However they are worded, all statements below give machine-learned estimates of the named method's results, not calculations or measurements. Some random noise has been added.

The value we adopt for the ML-estimated r2SCAN interfacial work of separation (both surfaces relaxed, impurity retained by the one that binds it more strongly) of Pt(111)/spinel-type MgGa2O4(001) with 5.1e14 C atoms per square centimetre between film and substrate (remark: not checked against measurements) is about 0.24 J/m2.
According to ML-estimated r2SCAN+rVV10, the interfacial work of separation for Ru(0001)/rock salt-type SrO(110) with Cl at a coverage of 0.50 ML between film and substrate (remark: this method failed a lab check: a work of adhesion's change between two substrates) equals 1.2 J/m².
When Bi(0001) on ζ-Fe2N-type Mo2C(111) with H at 3/4 monolayer coverage trapped beneath the film (remark: this method has passed no lab check, and failed one on pairs that react) is treated with ML-estimated r2SCAN+rVV10, the work of separation (relaxed separated slabs minus the joined interface, per unit area, with the impurity on its preferred side) is 1.33 J/m2.
The ML-estimated r2SCAN+rVV10 number for the relaxed interfacial work of separation of a film of TiN(001) on rutile-type OsO2(110) with B at a coverage of 0.40 ML at the interface (remark: this method has passed no lab check, and failed one on pairs that react) is 2.3 J/m².
For the Rh(111)/lithium niobate-type LiTaO3(10-10) stack with Mg at 1/4 monolayer coverage between the layers (remark: this method failed a lab check: a work of adhesion's change between two substrates), we find the ML-estimated r2SCAN+rVV10 relaxed separation work to be about 2.1 J/m2.
The table lists the ML-estimated r2SCAN work of separation (relaxed, with the impurity staying on whichever surface gives the lower energy) for RuAl(110) bonded to fluorite-type CaF2(110) with 3.6 atoms of S per square nanometre in between (remark: not checked against measurements) as about 0.28 J/m2.
With exchange and correlation described by ML-estimated r2SCAN+rVV10, the relaxed film-substrate work of separation for the Ni(111)/Y2SiO5(-111) (X2 oxyorthosilicate structure) interface with a sheet density of 1.5e15 Mn atoms per cm² (remark: this method failed a lab check: a work of adhesion's change between two substrates) is about 2.1 J/m².
ML-estimated r2SCAN | the interface between Pb(111) and Hf-ended HfB2(0001) (aluminium diboride structure) containing 10.5 atoms/nm² of P (remark: not checked against measurements) | interfacial work of separation (both surfaces relaxed, impurity retained by the one that binds it more strongly) | about 0.6 J/m²
Question: For the Pb(111)/B-ended aluminium diboride-type TaB2(0001) interface with B at a coverage of 1.43 ML (remark: this method has passed no lab check, and failed one on pairs that react), what is the work of adhesion (energy per area to part the interface into relaxed surfaces, leaving the impurity where the energy is lower) in ML-estimated r2SCAN+rVV10? Answer: 1.42 J/m2.
With the ML-estimated r2SCAN functional, the relaxed work of adhesion for Au(001) in contact with β-YF3-type YF3(111) across an interface containing Cl at an areal density of 11.8 nm^-2 (remark: not checked against measurements) works out to about 0.2 J/m².
The ML-estimated r2SCAN+rVV10 number for the interfacial work of separation of the interface between Ag(001) and α-cristobalite-type SiO2(111) containing S impurities at 3.8e14 cm⁻² (remark: this method failed a lab check: a work of adhesion's change between two substrates) is 0.7 J/m2.
The value we adopt for the ML-estimated r2SCAN+rVV10 relaxed work of separation (cost per unit area of detaching the film, with the impurity on the more favourable face) of a layer of Pd(111) on a substrate of ZnO(11-20) (wurtzite structure) with 1.3e15 atoms/cm² of N sandwiched between them (remark: this method failed a lab check: a work of adhesion's change between two substrates) is about 0.4 J/m2.
The ML-estimated r2SCAN+rVV10 value of the work of separation for a film of Au(111) on Sc2O3(110) (bixbyite structure) with O at a coverage of 0.67 ML at the interface (remark: this method failed a lab check: a work of adhesion's change between two substrates) is about 1.60 J/m2.
For In(101) on N-ended Ta2N(-12-11) (ε-Fe2N structure) with 8.8 atoms/nm² of B between them (remark: not checked against measurements), the relaxed interfacial work of separation expected from ML-estimated r2SCAN is 1.29 J/m².
If you need the work of separation (relaxed separated slabs minus the joined interface, per unit area, with the impurity on its preferred side) for the W(110)/ζ-Fe2N-type V2C(111) stack with a sheet density of 9.0e14 B atoms per cm² between the layers (remark: not checked against measurements), ML-estimated r2SCAN gives about 4.89 J/m².
The entry for Ag(111) on fluorite-type NiSi2(111) with C at a coverage of 1/4 ML trapped beneath the film (remark: this method has passed no lab check, and failed one on pairs that react) records the ML-estimated r2SCAN+rVV10 relaxed separation work as about 1.59 J/m2.
The work of separation that ML-estimated r2SCAN+rVV10 assigns to a layer of Cu(001) on a substrate of TiO2-ended cubic perovskite-type BaTiO3(001) with a sheet density of 5.0e14 Mg atoms per cm² sandwiched between them (remark: this method failed a lab check: a work of adhesion's change between two substrates) is 2.2 J/m2.
The entry for Cr(110) deposited over B at an areal density of 3.5 nm^-2 on Fe2P-type Pd2Si(10-11) (remark: not checked against measurements) records the ML-estimated r2SCAN film-substrate work of separation (including relaxation, with the impurity remaining on the surface where it is more stable) as 3.4 J/m².
